Calculated results with some random noise added

* monoclinic HfO2, N_O substitution paired with a Ti atom occupying a Hf site: approximate HSE06 binding energy for N_O(-1) + Ti_Hf(-2) → N_O–Ti_Hf(-3) -0.16 eV
* SiC (space group P63mc), N hopping via vacancies, 4H, on Si's site, paired with a vacancy of Si, charge -2, unpaired electrons: 1: approximate r2SCAN long-range migration barrier (within the (0 0 1) plane) 5.54 eV
* alpha-quartz SiO2 (space group P3221), nearest-neighbour configuration of a single Si vacancy and substitutional C on the Si site: approximate HSE06 (remark: C_Si–v_Si(-2) has rearranged away from the named sites; the host may rearrange around C_Si–v_Si(-2); C_Si–v_Si(-2) may not be converged; C_Si–v_Si can rearrange into a lower defect; the host may rearrange around v_Si(-2)) binding energy of the pair in charge state -2 1.2 eV
* ZB GaAs, O at a site normally held by As immediately neighbouring an interstitial H atom: approximate HSE06 pair binding energy (O_As(+1) + H_i(+1) → O_As–H_i(+2)) 0.76 eV